# ML estimates for materials that may not exist (not simulated directly)

When vanadium substituting for zinc in Zn4Te3Se [P-43m, No. 215] (in the growth that favours it most) is calculated with ML-r2SCAN+rVV10 with HSE06 band edges (remark: further charges may be stable), the formation energy with Fermi level in mid gap is 1.30 eV.
When Mo_i in LaMoBO6 [P2_1, No. 4] (in the growth that favours it most) is calculated with ML-r2SCAN with HSE06 band edges (remark: further charges may be stable), the formation energy with Fermi level in mid gap is 1.90 eV.
When F on Se's site in Se [Fd-3m] is calculated with an ML model of the study of a defect (r2SCAN, against HSE06's band edges) (remark: further charges may be stable), the defect's formation energy in mid-gap, under the growth that favours it is 0.87 eV.
When Ra on Sn's site in Ra2Sn3O8 [C2/m] (in the growth that favours it most) is calculated with ML-r2SCAN with HSE06 band edges (remark: further charges may be stable), the formation energy with Fermi level in mid gap is 4.39 eV.
We ran ML-r2SCAN with HSE06 band edges on F_i in KTl2LuF6 [P3m1, No. 156] (in the growth that favours it most) (remark: further charges may be stable) and found that its formation energy with Fermi level in mid gap is -0.29 eV.
When Rh_Ge in GeS [Pnma, No. 62] is calculated with an ML model of the study of a defect (r2SCAN+rVV10, against HSE06's band edges) (remark: further charges may be stable), the defect's formation energy in mid-gap, under the growth that favours it is 1.58 eV.
When O vacancy in AgHo3Ge2O8F2 [C2/c] (in the growth that favours it most) is calculated with ML-r2SCAN with HSE06 band edges (remark: further charges may be stable), the formation energy with Fermi level in mid gap is 2.59 eV.
We ran ML-r2SCAN with HSE06 band edges on La_Ba in BaAs2O6 [C2/c, No. 15] (in the growth that favours it most) (remark: further charges may be stable) and found that its formation energy with Fermi level in mid gap is 0.28 eV.